ML estimates for possibly hypothetical materials (not calculations):

Q: What does ML-DFT-r2SCAN give for Sc6PdP2Se3 (C2/m, #12)?
A: The Drude plasma energy ħΩ_p is 2.5 eV.

Task: estimate the ML-DFT-r2SCAN result for LaAg6Cu6 (Immm, #71).
Answer: Drude plasma energy ħΩ_p 4.7 eV

Task: estimate the ML-DFT-r2SCAN result for LiPd2Al4 (Fd-3m, #227).
Answer: Drude plasma energy ħΩ_p 6.1 eV

Task: estimate the ML-DFT-r2SCAN result for HfNbPt3 (Cmcm, #63).
Answer: Drude plasma energy ħΩ_p 3.7 eV

Q: What does ML-DFT-r2SCAN give for Zr2Ta2Cr2CuPt (C2/m, #12)?
A: The Drude plasma energy ħΩ_p is 2.8 eV.

Task: estimate the ML-DFT-r2SCAN result for Sb5Rh6Pt (Cmmm, #65).
Answer: Drude plasma energy ħΩ_p 4.0 eV

Task: estimate the ML-DFT-r2SCAN result for Li2TlBiTe (Fd-3m, #227).
Answer: Drude plasma energy ħΩ_p 2.3 eV

Q: What does ML-DFT-r2SCAN give for Li3Co6Ni4Pd2 (Cm)?
A: The Drude plasma energy ħΩ_p is 4.9 eV.

Task: estimate the ML-DFT-r2SCAN result for Hf6Zr9O7 (P-31c).
Answer: ħω_p (r²SCAN) 2.4 eV

Q: What does ML-DFT-r2SCAN give for ordered BaIn0.5Ga3.5 (P-4m2, #115)?
A: The Drude plasma energy ħΩ_p is 4.0 eV.

Task: estimate the ML-DFT-r2SCAN result for Ba16YZr7O32 (P4/mmm, #123).
Answer: ħω_p (r²SCAN) 0.7 eV

Task: estimate the ML-DFT-r2SCAN result for TlCo8Cu11Ni6Pd10 (Pm).
Answer: Drude plasma energy ħΩ_p 4.3 eV

Q: What does ML-DFT-r2SCAN give for MnNi5S (P4/mmm)?
A: The Drude plasma energy ħΩ_p is 2.7 eV.

Task: estimate the ML-DFT-r2SCAN result for Ga6Ge5SbPd10 (Cmce).
Answer: Drude plasma energy ħΩ_p 4.2 eV

Task: estimate the ML-DFT-r2SCAN result for La2Ga3P3 (Pmmm, #47).
Answer: Drude plasma energy ħΩ_p 4.7 eV

Task: estimate the ML-r²SCAN, from the Fermi surface result for Sr8Ag3Au2 (Cmmm).
Answer: mean plasma frequency 2.6 eV

Task: estimate the ML-DFT-r2SCAN result for Ca4LaCo7Si4B2 (C2221, #20).
Answer: Drude plasma energy ħΩ_p 2.0 eV

Task: estimate the ML-DFT-r2SCAN result for Mg3Al2AgIr3 (P4/mmm, #123).
Answer: Drude plasma energy ħΩ_p 4.9 eV

Task: estimate the ML-r²SCAN+U result for V5(PO4)2(P2O7)2 (P21).
Answer: Drude plasma energy ħΩ_p 0.3 eV

Task: estimate the ML-DFT-r2SCAN result for SrSc4Pt5 (P4/mmm, #123).
Answer: Drude plasma energy ħΩ_p 5.3 eV

Task: estimate the ML-r²SCAN, from the Fermi surface result for CrBeB (P63/mmc, #194).
Answer: mean plasma frequency 3.5 eV

Task: estimate the ML-DFT-r2SCAN result for RuPd5 (Amm2).
Answer: Drude plasma energy ħΩ_p 4.4 eV

Task: estimate the ML-r²SCAN+rVV10 result for NbPTe3Se (C2/c, #15).
Answer: Drude plasma energy ħΩ_p 1.7 eV

Task: estimate the ML-DFT-r2SCAN result for Zr3Ru2Zn3 (P4/nmm).
Answer: ħω_p (r²SCAN) 3.3 eV